A fitted model's guesses for known or invented materials

ML-r2SCAN meta-GGA run on Ca2Ag6Ga3 in P-421m finished: Drude plasma energy ħΩ_p = 4.2 eV
ML-r2SCAN meta-GGA run on calcium rhodium palladium arsenide (CaRhPdAs2) in I-4m2, #119, (001) face finished: DFT-r2SCAN adsorption energy of atomic hydrogen = 0.1 eV
ML-r2SCAN with HSE06 band edges run on ordered CuAlSe0.5S1.5 in C2, #5, sulfur-on-aluminum antisite (S_Al) (remark: further charges may be stable) finished: charge-state transition level (0/-) referenced to the VBM = 1.0 eV
ML-r2SCAN+U run on strontium manganese oxide (SrMnO3) in R-3, #148, T/K = 300 finished: lattice thermal conductivity without isotope scattering = 5 W/(m K)
ML-r2SCAN+D3 run on a-Sb23Se73S4 (at.%) (remark: a learned potential made the glass) finished: formation energy per atom = 0.0 eV per atom
ML-r2SCAN+rVV10 run on cesium calcium magnesium fluoride (Cs2CaMgF6) in Fm-3m, #225 finished: G = 35 GPa
ML-HSE06 hybrid DFT run on BaK2GeSe3S in P1, #1 finished: ε∞ = 4.2
ML-r2SCAN+rVV10 run on sodium silver aluminum phosphide (Na2AgAlP2) in Ibam, #72, (121) face finished: VBM depth below vacuum = 4.0 eV
an ML model of the study of adsorption in HSE06+D4 (starting from r2SCAN+rVV10's structures) run on protactinium platinum carbide (PaPtC2) in Fd-3m, #227, (100) face finished: ΔE_ads of S (HSE06-D4) = -1.9 eV
ML-r2SCAN meta-GGA run on Pt in Fm-3m, #225, silicon dissolved at low concentration finished: E_sol relative to the pure solute element = -1.4 eV
ML-r2SCAN meta-GGA run on V2Mo3Al in C2/m, neutral Mo vacancy, Mo-rich finished: formation energy = 2.8 eV
ML-HSE06 hybrid DFT run on BaZnBSe3 in P2_1, #4 finished: ε∞ = 5.1
ML-r2SCAN with hybrid band edges run on GaN with an a-Al0.9Dy0.1O1.5 overlayer (remark: a learned potential made the glass; this method failed a lab check; 4f levels left out) finished: barrier height for electrons going from GaN to Al0.9Dy0.1O1.5 = 2.5 eV
ML-r2SCAN with HSE06 band edges run on yttrium silver selenide (YAgSe2) in P2_12_12_1, #19, arsenic substituting for selenium (As_Se), in the growth limit that most favours this defect (remark: further charges may be stable) finished: formation energy with the Fermi level at midgap = 1.2 eV
ML-r2SCAN+rVV10 with HSE06 band edges run on body-centered cubic Nb(100) deposited on orthorhombic SrCaSn(001) (remark: this method failed a lab check) finished: electron barrier height = 0.4 eV
ML-r2SCAN+rVV10 run on Fr2HfBr4Cl2 in I4/mmm, #139 finished: effective mass of a hole (m*h) = 1.6 m₀